Surrogate-model predictions

According to surrogate r2SCAN+rVV10, tetragonal Sn(110) on a tetragonal W5Si3(101) substrate has a work of separation of 2.3 J m⁻².

According to surrogate r2SCAN+rVV10, tetragonal WSi2(110) on a rhombohedral Ba2PCl(01-12) substrate (remark: this method failed a lab check: work of separation) has a work of separation of 0.8 J m⁻².

At the surrogate r2SCAN+rVV10 level, P63/mmc NbSe2(0001) on Fm-3m NaBr(100) (remark: this method failed a lab check: work of separation) shows a work of separation of 0.3 J m⁻².

At the surrogate r2SCAN+rVV10 level, a film of CuZn(110) on BaF2(111) (remark: this method failed a lab check: a work of adhesion's change between two substrates) shows a work of separation of 0.4 J m⁻².

At the surrogate r2SCAN+rVV10 level, trigonal Ti2O(01-11) on an orthorhombic InGaN2(100) [wurtzite (11-20)] substrate (remark: this method failed a lab check: work of separation) shows a work of separation of 3.4 J m⁻².

At the surrogate r2SCAN+rVV10 level, tetragonal SrNb4O6(001) on a tetragonal BaTiO3(110) substrate (remark: this method failed a lab check: work of separation) shows a work of separation of 1.3 J m⁻².

At the surrogate r2SCAN+rVV10 level, Im-3m Ta(100) on Pm-3m VRh3(100) shows a work of separation of 5 J m⁻².

At the surrogate r2SCAN+rVV10 level, rhombohedral B13C2(0001) on a cubic Ar(111) substrate (remark: this method failed a lab check: work of separation) shows a work of separation of 0.2 J m⁻².

According to surrogate r2SCAN+rVV10, cubic V3Ge(100) on a monoclinic MgWO4(010) substrate (remark: this method failed a lab check: work of separation) has a work of separation of 1.7 J m⁻².

According to surrogate r2SCAN+rVV10, cubic Co(110) on an orthorhombic IrSi(010) substrate has a work of separation of 3.6 J m⁻².

According to surrogate r2SCAN+rVV10, a film of Ce(001) on NaTaO3(010) (remark: this method failed a lab check: a work of adhesion's change between two substrates) has a work of separation of 1.1 J m⁻².

At the surrogate r2SCAN+rVV10 level, hexagonal LiPd(0001) on a hexagonal Ni3N(11-21) substrate shows a work of separation of 3.4 J m⁻².

According to surrogate r2SCAN+rVV10, hexagonal Ru7B3(10-10) on a cubic V3Ge(100) substrate has a work of separation of 5.6 J m⁻².

According to surrogate r2SCAN+rVV10, R-3m PdCoO2(01-15) on Pm-3n Mo3Si(100) has a work of separation of 4.1 J m⁻².

According to surrogate r2SCAN+rVV10, cubic Cu(110) on a cubic TmTl(100) substrate has a work of separation of 3.2 J m⁻².

According to surrogate r2SCAN+rVV10, rhombohedral PtCoO2(0001) on a hexagonal AuSn(10-11) substrate has a work of separation of 3.8 J m⁻².